ML-r2SCAN+rVV10 with HSE06 band edges predicts that an YSi(010)/CaZrO$_{3}$(100) stack (remark: this method failed a lab check) has an electron barrier height of 0.91 eV.
ML-r2SCAN+rVV10 with HSE06 band edges gives a NbAs$_{2}$(20$\bar{1}$)/KHgF$_{3}$(110) stack (remark: this method failed a lab check) an electron barrier height of 0.21 eV.